# Estimates from a network trained on simulations for known or invented materials

a-Zr<sub>0.42</sub>Hf<sub>0.34</sub>Si<sub>0.24</sub>O<sub>2</sub> was studied in ML-r2SCAN+rVV10 (remark: a learned potential made the glass), where its formation energy equals -3.5 eV/atom. Within ML-r2SCAN+rVV10, a-Si<sub>0.77</sub>Sn<sub>0.23</sub>O<sub>x</sub>N<sub>y</sub> (N/(N+O) = 0.38) (remark: a learned potential made the glass) is found to have a Young's modulus of 121 GPa. orthorhombic SrGeN<sub>2</sub> (P2<sub>1</sub>2<sub>1</sub>2<sub>1</sub>, No. 19) was studied in ML-HSE06 hybrid DFT, where its predicted band gap equals 3.9 eV. Within ML-r2SCAN+rVV10 with HSE06 band edges, monolayer Bi2Se3 on Bi(01-12) (remark: this method failed a lab check) is found to have an electron barrier of -0.8 eV. R-3m KTbS2(10-14) on I4/mmm Tb2O2Te(101) was studied in ML-r2SCAN+rVV10 with HSE06 band edges (remark: 4f levels left out), where its valence offset (film less substrate) equals -1.3 eV. Within an ML model of the study of a defect (r2SCAN, against HSE06's band edges), a Ni<sub>B</sub> center in monoclinic AgBO<sub>2</sub> (Cc, No. 9) (remark: further charges may be stable) is found to have a defect's formation energy in mid-gap, under the growth that favours it of 1.0 eV. Within ML-r2SCAN meta-GGA, orthorhombic LuNaGe (Pnma, No. 62) is found to have a predicted band gap of 0.5 eV. Within ML-r2SCAN+rVV10 with HSE06 band edges, a film of Pd<sub>2</sub>B(110) on Bi<sub>2</sub>Se<sub>3</sub>(0001) (remark: this method failed a lab check) is found to have an electron barrier of -0.8 eV. A (110) slab of orthorhombic HfRb<sub>2</sub>O<sub>3</sub> (Cmcm, No. 63) was studied in ML-r2SCAN+rVV10, where its ionization potential equals 3.4 eV. InGaP<sub>2</sub>(110) with a Ni<sub>2</sub>B overlayer was studied in ML-r2SCAN meta-GGA, where its interface energy equals 1.0 J/m². a film of Au(100) on AgScO<sub>2</sub>(0001) was studied in ML-r2SCAN+rVV10 with HSE06 band edges (remark: this method failed a lab check), where its electron barrier equals 2.9 eV. Within ML-r2SCAN meta-GGA, a (0001) slab of hexagonal MgCd<sub>2</sub>Na<sub>3</sub>P<sub>3</sub> (P-62m, No. 189) is found to have an ionization potential of 2.6 eV.